Q: What does ML-r2SCAN meta-GGA give for amorphous Ta53Fe36Al11 oxynitride with 46% N (remark: a learned potential made the glass)?
A: The low-frequency dielectric constant is 21.3.

Task: estimate the ML-r2SCAN meta-GGA result for amorphous Hf–Lu–O–N (21.8 at.% Hf, 15.2 at.% Lu, 56.1 at.% O and 6.9 at.% N) (remark: a learned potential made the glass).
Answer: low-frequency dielectric constant 18.7

Q: What does ML-r2SCAN meta-GGA give for amorphous Si24P4.7Al4.7O66.7 (remark: a learned potential made the glass)?
A: The low-frequency dielectric constant is 4.07.

Task: estimate the ML-r2SCAN meta-GGA result for amorphous Nb95Ba5 oxide (remark: a learned potential made the glass).
Answer: low-frequency dielectric constant 24.1

Q: What does ML-r2SCAN meta-GGA give for amorphous Al25Nb7.3Hf4O63.7 (remark: a learned potential made the glass)?
A: The low-frequency dielectric constant is 12.7.

Task: estimate the ML-r2SCAN meta-GGA result for amorphous GaHfGeS (atomic ratio Ga:Hf:Ge:S = 15:9:6:70) (remark: a learned potential made the glass).
Answer: low-frequency dielectric constant 9.4

Q: What does ML-r2SCAN meta-GGA give for amorphous La24.7Si12.7O62.5 (remark: a learned potential made the glass)?
A: The low-frequency dielectric constant is 18.0.

Q: What does ML-r2SCAN meta-GGA give for amorphous ZrCNH (atomic ratio Zr:C:N:H = 41:15:29:15, mass density 2.535 g cm⁻³) (remark: a learned potential made the glass)?
A: The low-frequency dielectric constant is 18.2.

Task: estimate the ML-r2SCAN meta-GGA result for amorphous Al25.3La8.6Hf5.1O61 (remark: a learned potential made the glass).
Answer: low-frequency dielectric constant 13.7

Task: estimate the ML-r2SCAN meta-GGA result for amorphous In17.5Si11W5.8O65.7 (remark: a learned potential made the glass).
Answer: low-frequency dielectric constant 10.7

Task: estimate the ML-r2SCAN meta-GGA result for amorphous Al56Mg24W17Nb3 oxide (remark: a learned potential made the glass).
Answer: low-frequency dielectric constant 9.8

Q: What does ML-r2SCAN meta-GGA give for amorphous Hf28Sn5.3O66.7 (remark: a learned potential made the glass)?
A: The low-frequency dielectric constant is 18.2.

Task: estimate the ML-r2SCAN meta-GGA result for amorphous SiTeSe (atomic ratio Si:Te:Se = 27:45:28) (remark: a learned potential made the glass).
Answer: low-frequency dielectric constant 9.4

Task: estimate the ML-r2SCAN meta-GGA result for amorphous BiSiSe (atomic ratio Bi:Si:Se = 33:10:57) (remark: a learned potential made the glass).
Answer: low-frequency dielectric constant 20.1

Q: What does ML-r2SCAN meta-GGA give for amorphous Si–B–La–O–N (20.7 at.% Si, 16.2 at.% B, 3.6 at.% La, 36.3 at.% O and 23.2 at.% N) (remark: a learned potential made the glass)?
A: The low-frequency dielectric constant is 6.81.

Q: What does ML-r2SCAN meta-GGA give for amorphous Ti88Nb8Si4 oxide (remark: a learned potential made the glass)?
A: The low-frequency dielectric constant is 29.5.

Q: What does ML-r2SCAN meta-GGA give for amorphous P42Hf41Lu17 oxide (remark: a learned potential made the glass)?
A: The low-frequency dielectric constant is 9.6.

Task: estimate the ML-r2SCAN meta-GGA result for amorphous Hf20.5Al6.8La6.1Y2.5O64.1 (remark: a learned potential made the glass).
Answer: low-frequency dielectric constant 18.5

Task: estimate the ML-r2SCAN meta-GGA result for amorphous B28.7Mg14.1O57.2 (remark: a learned potential made the glass).
Answer: low-frequency dielectric constant 5.77

Task: estimate the ML-r2SCAN meta-GGA result for amorphous Zr–Mg–Al–O–N (24.5 at.% Zr, 15.9 at.% Mg, 2.6 at.% Al, 33.7 at.% O and 23.4 at.% N) (remark: a learned potential made the glass).
Answer: low-frequency dielectric constant 21.4

Task: estimate the ML-r2SCAN meta-GGA result for amorphous Si59Y28Ca13 oxide (remark: a learned potential made the glass).
Answer: low-frequency dielectric constant 8.7

Q: What does ML-r2SCAN meta-GGA give for amorphous Al18.6Zr10.6Si7.3O63.6 (remark: a learned potential made the glass)?
A: The low-frequency dielectric constant is 11.0.

Task: estimate the ML-r2SCAN meta-GGA result for amorphous W18.3Ge4.6Hf4.4O72.8 (remark: a learned potential made the glass).
Answer: low-frequency dielectric constant 9.6

Task: estimate the ML-r2SCAN meta-GGA result for amorphous GaCH (atomic ratio Ga:C:H = 38:57:5, mass density 3.063 g cm⁻³) (remark: a learned potential made the glass).
Answer: low-frequency dielectric constant 14.8